Surrogate-model predictions

m-ZrO2, Mg substituting for Zr paired with P substituting for Zr by ML-HSE06 hybrid DFT => binding energy (positive if they attract) (Fermi level at the host's own trapped hole's level) 0.13 eV
monoclinic HfO2, F substituting for O paired with Na substituting for Hf by estimated HSE06 hybrid DFT => binding energy (positive if they attract) (F_O(+1) + Na_Hf(-1) → F_O–Na_Hf(0)) 0.98 eV
α-Al2O3 [R-3c], Cu on Al's site next to F on O's site by estimated HSE06 hybrid DFT (remark: shallow levels aren't counted) => transition level below conduction band (0/-1) 4.68 eV
β-SiC, S substituting for C paired with an interstitial Cr atom by surrogate HSE06 hybrid DFT (remark: shallow levels aren't counted) => transition level below conduction band (+4/+3) 2.02 eV
α-quartz SiO2 [P3221], Hf on Si's site next to Zn on Si's site by surrogate HSE06 hybrid DFT => binding energy (positive if they attract) (Fermi level at the valence band's top) 0.6 eV
Si, substitutional Pd paired with an interstitial Li atom by ML-HSE06 hybrid DFT => binding energy (positive if they attract) (Fermi level at the valence band's top) -0.09 eV